Neural-network predictions for possibly hypothetical materials (not simulated directly)

ML-r2SCAN run on SrCaMgWO6 (No. 7) finished: estimated smallest direct gap = 3.80 eV
ML-r2SCAN+rVV10 run on Y6InSe5 (C2/m), neutral Se vacancy finished: change in net magnetic moment per vacancy = 0.001 μB